Approximate values from a learned model for possibly hypothetical materials (not calculations)

## amorphous Ga38La4Se58
ML-r2SCAN+rVV10 results
remark: a learned potential made the glass
ρ: 4.89 g/cc

## ScInPo2Se in Cc
ML-HSE06+D3 results
estimated Eg: 0.97 eV

## iridium in Fm-3m, dilute-limit Nb incorporation
ML-DFT (r2SCAN) results
solution energy relative to the elemental solute: -2.17 eV

## CaTmAu2 in Fm-3m
ML-DFT (r2SCAN) results
bulk modulus K: 80 GPa

## amorphous SiO2/HfO2 with an oxide layer of 50% Ga and 50% Ho, at 10.9×10¹⁴ cations/cm²
ML-DFT (r2SCAN) results
remark: a learned potential made the glass; this method failed a lab check; the HfO2 is largely crystalline
ΔVt: -0.146 V

## SbGeSe3 in R-3, neutral Se vacancy, Se-rich
ML-r2SCAN+rVV10 results
formation energy E_f: 1.40 eV

## Sr4SnRu2O10 in Cmce
ML-PBEsol+U results
electronic contribution to the dielectric constant: 7.19

## HfTi4Sc in C2/c, neutral Sc vacancy, Sc-rich
ML-DFT (r2SCAN) results
formation energy E_f: 2.80 eV

## interface of Sr0.5Ba0.5HfO3 with SrSnO3, (001) orientation, at the in-plane lattice constant of SrHfO3
an ML model of a dielectric-dependent hybrid+SOC results
remark: this method failed a lab check
conduction band offset of SrSnO3 with respect to Ba0.5Sr0.5HfO3: -2.12 eV

## amorphous Ga6Ge7Te87
ML-hybrid DFT (HSE06) results
remark: a learned potential made the glass
estimated electronic gap not counting tail states: 1.18 eV

## Rb2KPu3O12 in R-3m
ML-r2SCAN+U results
conduction-band effective mass: 3.7 m_0

## amorphous Lu0.6In0.4O1.5 on 4H-SiC
ML-r2SCAN with hybrid band edges results
remark: a learned potential made the glass; this method failed a lab check
conduction band offset (Lu0.6In0.4O1.5 relative to 4H-SiC): -1.24 eV

## amorphous Mg45Au38Si12Ti5 oxide
ML-DFT (r2SCAN) results
remark: a learned potential made the glass
formation energy: -2.28 eV atom⁻¹

## V14Fe6Co2As6W3 in F-43m
ML-DFT (r2SCAN) results
estimated Eg: 0.00 eV

## Ti3Fe on amorphous SiO2
ML-DFT (r2SCAN) results
remark: a learned potential made the glass
work of separation W_sep without relaxation: 3.04 J m⁻²

## I41md NbP(001) on F-43m SiC(100)
ML-r2SCAN+rVV10 with HSE06 band edges results
remark: this method failed a lab check
n-SBH: 0.50 eV